Q: What does ML-r2SCAN+rVV10 shifted to the HSE06 gap give for YSr2RbBr8 (P2/m)?
A: The Abbe number is 32.2.

Task: estimate the ML-r2SCAN shifted to the HSE06 gap result for EuYO3 (R3c).
Answer: Abbe number 27.4

Task: estimate the ML-r2SCAN shifted to the HSE06 gap result for CdMgS2 (Pmc21).
Answer: Abbe number 16.7

Q: What does ML-r2SCAN shifted to the HSE06 gap give for TlLi4F7 (F-43m)?
A: The Abbe number is 57.3.